Estimates for ideal, clean interfaces

formula	theory	remark	result
Al3Sc(111) on Ti-ended Ti2GaC(0001) (211 MAX structure)	estimated r²SCAN+rVV10	this method has passed no lab check, and failed one on pairs that react	reversible work per unit area to separate the interface into two free surfaces 3.68 J/m²
Li(110)/CsCl(100)	estimated r²SCAN+rVV10	this method failed a lab check: work of separation	work per unit area to separate the interface into two free surfaces 0.44 J/m²
Cu2CdSnS4(001)/PrOI(001)	estimated r²SCAN+rVV10	-	work per unit area to separate the interface into two free surfaces 0.3 J/m²
R-3m Sr2NI(0001) on Fm-3m CaF2(111)	estimated r²SCAN+rVV10	-	work per unit area to separate the interface into two free surfaces 0.15 J/m²
R-3m Ge4As2Te7(0001) on Fm-3m Cs2SnCl6(111)	estimated r²SCAN+rVV10	-	work per unit area to separate the interface into two free surfaces 0.22 J/m²
Au(100)/CaTe(100)	estimated r²SCAN+rVV10	this method failed a lab check: work of separation	work per unit area to separate the interface into two free surfaces 1.05 J/m²
TiSi2(001) [Fddd]/BeTe(111)A	estimated r²SCAN+rVV10	this method failed a lab check: work of separation	work per unit area to separate the interface into two free surfaces 1.41 J/m²
Cr2O3(10-11)/BaTiF6(01-12)	estimated r²SCAN+rVV10	-	work per unit area to separate the interface into two free surfaces 0.89 J/m²
Fe(110)/Sr2Ta2O7(010)	estimated r²SCAN+rVV10	this method failed a lab check: work of separation	work per unit area to separate the interface into two free surfaces 0.89 J/m²
rhombohedral LaAlO3(10-14)/NdRhO3(100)	estimated r²SCAN+rVV10	-	work per unit area to separate the interface into two free surfaces 3.54 J/m²
Fm-3m Cu(100) on P42/mnm CoF2(100)	estimated r²SCAN+rVV10	this method failed a lab check: work of separation	work per unit area to separate the interface into two free surfaces 0.75 J/m²
P42/nmc Nb4O5(101) on I4/mmm SrGa4(103)	estimated r²SCAN+rVV10	-	work per unit area to separate the interface into two free surfaces 1.77 J/m²